Machine-learning estimates, not calculations

Calculations on a complex of Cu on the Hf site and interstitial Li ($\mathrm{Cu_{Hf}}$–$\mathrm{Li_{i}}$) in HfO$_2$ (hafnia) (space group Pca2$_1$) with ML-estimated hybrid DFT (HSE06) yield a complex binding energy ($\mathrm{Cu_{Hf}}^{-3}$ + $\mathrm{Li_{i}}^{+1}$ ⇌ ($\mathrm{Cu_{Hf}}$–$\mathrm{Li_{i}}$)$^{-2}$, positive if bound) of 1.71 eV.